Tl2BeSnS4 (#121)
functional: ML-r2SCAN meta-GGA
maximum shear piezoelectric charge constant: 25 pC/N

Al4Sb3As (I-42m)
functional: ML-r2SCAN+rVV10 and r2SCAN
maximum shear piezoelectric charge constant: 1.9 pC/N

MgCdS2 (#122)
functional: ML-r2SCAN+rVV10 and r2SCAN
maximum shear piezoelectric charge constant: 11 pC/N

gallium orthotantalate (#30)
functional: ML-r2SCAN meta-GGA
maximum shear piezoelectric charge constant: 19 pC/N

LiZnPSe4 (#82)
functional: ML-r2SCAN meta-GGA
maximum shear piezoelectric charge constant: 9 pC/N

Ag6GePt2Se6S3 (Cmc21)
functional: ML-r2SCAN+rVV10 and r2SCAN
maximum shear piezoelectric charge constant: 14 pC/N

gallium orthoniobate (#30)
functional: ML-r2SCAN meta-GGA
maximum shear piezoelectric charge constant: 27 pC/N

Mg3Te2S (P3m1)
functional: ML-r2SCAN+rVV10 and r2SCAN
maximum shear piezoelectric charge constant: 12 pC/N

K2ZrMoPbS6 (#9)
functional: ML-r2SCAN meta-GGA
maximum shear piezoelectric charge constant: 22 pC/N

CaMg3Si4S12 (#5)
functional: ML-r2SCAN meta-GGA
maximum shear piezoelectric charge constant: 14 pC/N

SnTiO3 (#99)
functional: ML-r2SCAN meta-GGA
maximum shear piezoelectric charge constant: 85 pC/N

CaMg3Si4O12 (#5)
functional: ML-r2SCAN meta-GGA
maximum shear piezoelectric charge constant: 4 pC/N

Ca3Hf2O7 (#36)
functional: ML-r2SCAN meta-GGA
maximum shear piezoelectric charge constant: 7 pC/N

Al3V3Sn4Se6S12 (#23)
functional: ML-r2SCAN+rVV10 and r2SCAN
maximum shear piezoelectric charge constant: 6 pC/N

YGa(AsO4)2 (#119)
functional: ML-r2SCAN meta-GGA
maximum shear piezoelectric charge constant: 6 pC/N